A machine-learned model estimated all of the following values to approximate the stated functional; they are not calculations or measurements. Some random noise has been added.

Surrogate r2SCAN | the Au(111)/TiN(110) (rock salt structure) boundary decorated with Cl at 6.6 atoms per nm² (remark: not checked against measurements) | work of separation (relaxed separated slabs minus the joined interface, per unit area, with the impurity on its preferred side) | 0.06 J/m²
Result for Cr(110) deposited over S at 11.3 atoms per nm² on ZrN(110) (rock salt structure) (remark: this method has passed no lab check, and failed one on pairs that react), surrogate r2SCAN+rVV10 level, relaxed separation work: about 2.1 J/m².
Using surrogate r2SCAN, we find that the work of separation (relaxed separated slabs minus the joined interface, per unit area, with the impurity on its preferred side) for Ag(111) on SrO-ended cubic perovskite-type SrTiO3(001) with F impurities at 9.9e14 cm⁻² trapped beneath the film (remark: not checked against measurements) is 1.3 J/m2.
Property: interfacial work of separation (both surfaces relaxed, impurity retained by the one that binds it more strongly); system: a layer of Cr(110) on a substrate of sinoite-type Si2N2O(010) with 7.0 P atoms per square nanometre sandwiched between them (remark: not checked against measurements); surrogate r2SCAN value: 1.1 J/m2.
With the surrogate r2SCAN+rVV10 functional, the film-substrate work of separation (including relaxation, with the impurity remaining on the surface where it is more stable) for a layer of Pb(001) on a substrate of TaN-ended ε-TaN-type TaN(11-21) with 1 ML of Cl sandwiched between them (remark: this method has passed no lab check, and failed one on pairs that react) works out to 0.5 J/m2.
Based on surrogate r2SCAN, the relaxed separation work (lower of the values for leaving the impurity on the film or on the substrate) for Ga(010) in contact with molybdenum disilicide-type WSi2(101) across an interface containing 4.9 atoms/nm² of C (remark: not checked against measurements) is estimated at about 1.91 J/m².
Estimated relaxed separation energy per unit area for the TiN(001)/Ru-ended caesium chloride-type RuSi(111) boundary decorated with 10.2 atoms/nm² of P (remark: not checked against measurements) (surrogate r2SCAN): about 0.3 J/m².
With surrogate r2SCAN+rVV10, the relaxed separation work for Ti-ended Ti5Si3(0001) (Mn5Si3 structure) coated with W(110), with 10.5 atoms/nm² of B at the boundary (remark: this method has passed no lab check, and failed one on pairs that react) is about 5.4 J/m2.
Estimated work of separation after relaxation for Ca(111) on Ti-ended Ti2AlC(0001) (211 MAX structure) with C at a coverage of 0.57 ML where the two meet (remark: not checked against measurements) (surrogate r2SCAN): 2.5 J/m2.
